Ba3LiLu3Ag2S9 [P212121], interstitial Na, in the growth that favours it most by ML-r²SCAN with HSE06 band edges (remark: further charges may be stable) => formation energy with Fermi level in mid gap 1.53 eV